Estimated by a model fitted to DFT

crystal & method & remark & work of separation [J/m²] \\
\hline
Sr(111) on B-ended ZrB2(0001) (aluminium diboride structure) & surrogate r2SCAN+rVV10 & this method has passed no lab check, and failed one on pairs that react & 3.3 \\
Fm-3m LiH(100) on Fd-3m CoAl2O4(110) & surrogate r2SCAN+rVV10 & - & 1 \\
orthorhombic ZrSi(111)/monoclinic TaON(100) interface & surrogate r2SCAN+rVV10 & this method failed a lab check: work of separation & 1.7 \\
rhombohedral HgIn(10-14)/cubic LaPd3(100) interface & surrogate r2SCAN+rVV10 & - & 2.8 \\
TaN(10-10) [P-6m2]/tetragonal ZrS(001) interface & surrogate r2SCAN+rVV10 & - & 1.4 \\
TaN(11-20) [P-6m2]/tetragonal AgInTe2(110) interface & surrogate r2SCAN+rVV10 & this method failed a lab check: work of separation & 1.9 \\
orthorhombic TiGe2(010)/cubic PdCu3(111) interface & surrogate r2SCAN+rVV10 & - & 2.8 \\
hexagonal Sc5Ge3(10-10)/cubic Ac(110) interface & surrogate r2SCAN+rVV10 & - & 1.7 \\
tetragonal Zr2Si(001)/cubic BaNbO3(100) interface & surrogate r2SCAN+rVV10 & - & 3 \\
I4/mmm WSi2(001) on R32 Ni3S2(01-12) & surrogate r2SCAN+rVV10 & - & 3.3 \\
Fm-3m NbC(100) on Pnma ZrGe(110) & surrogate r2SCAN+rVV10 & - & 2 \\
hexagonal TaSi2(10-11)/trigonal SrZn2P2(0001) interface & surrogate r2SCAN+rVV10 & this method failed a lab check: work of separation & 1.5 \\
tetragonal Zr2Si(101)/cubic DyH2(110) interface & surrogate r2SCAN+rVV10 & - & 1.9 \\
cubic Cu(110)/tetragonal InGaSb2(100) [zincblende (110)] interface & surrogate r2SCAN+rVV10 & this method failed a lab check: work of separation & 2.1 \\
cubic GdSb(100)/tetragonal Pd4S(001) interface & surrogate r2SCAN+rVV10 & - & 2.9 \\
Cmc21 Ca3Ti2O7(100) on P-4m2 Ga2AsP(112) [zincblende (110)] & surrogate r2SCAN+rVV10 & - & 0.5 \\
cubic Ac(111)/rhombohedral AlF3(01-12) interface & surrogate r2SCAN+rVV10 & this method failed a lab check: work of separation & 1 \\
cubic Au(111)/tetragonal KAlF4(102) interface & surrogate r2SCAN+rVV10 & this method failed a lab check: work of separation & 0.3 \\
monoclinic NdB3O6(10-1)/tetragonal BaWO4(001) interface & surrogate r2SCAN+rVV10 & - & 0.8 \\
rhombohedral RbLaSe2(10-14)/cubic CoSb3(110) interface & surrogate r2SCAN+rVV10 & - & 0.8 \\
hexagonal Ti(0001)/monoclinic TaON(100) interface & surrogate r2SCAN+rVV10 & this method failed a lab check: work of separation & 3.9 \\
cubic ThN(100)/trigonal Ta2N(10-10) interface & surrogate r2SCAN+rVV10 & - & 4.3 \\
rhombohedral ZnPdF6(0001)/rhombohedral Y6WO12(10-11) interface & surrogate r2SCAN+rVV10 & - & 2.3 \\
orthorhombic NiSi(001)/hexagonal ThNi2(0001) interface & surrogate r2SCAN+rVV10 & - & 4.3 \\
Tl(0001) on GaN(10−10) (wurtzite structure) & surrogate r2SCAN+rVV10 & this method failed its lab check & 0.9 \\
cubic Pt(111)/tetragonal CoSn2(110) interface & surrogate r2SCAN+rVV10 & - & 3.1 \\
orthorhombic PtGe2(110)/orthorhombic InVO4(010) interface & surrogate r2SCAN+rVV10 & this method failed a lab check: work of separation & 1 \\
Zr(0001)–NiSi(210) interface & surrogate r2SCAN+rVV10 & this method has passed no lab check, and failed one on pairs that react & 3.8 \\
Fm-3m Pt(110) on P213 RuSi(100) & surrogate r2SCAN+rVV10 & this method failed a lab check: work of separation & 4.1 \\
tetragonal AgGaSe2(101)/orthorhombic RbO(001) interface & surrogate r2SCAN+rVV10 & - & 0.3 \\
TiSi2(010) [Fddd]/tetragonal Pt3Ge(101) interface & surrogate r2SCAN+rVV10 & - & 3.7 \\
cubic HfN(100)/cubic Ir(110) interface & surrogate r2SCAN+rVV10 & - & 3.9 \\